In₀.₄₃₇₅Ga₀.₅₆₂₅As₀.₇₅P₀.₂₅/InAlAs (In content 25%), pseudomorphic on AlAs(001) by ML-HSE06 + SOC (remark: this method failed a lab check) → Ec(second layer) - Ec(first layer) 0.43 eV
InAsSb (Sb content 18.75%)/InAsSb (Sb content 6.25%), pseudomorphic on InAs(001) by ML-HSE06 + SOC (remark: this method failed a lab check) → Ec(second layer) - Ec(first layer) -0.04 eV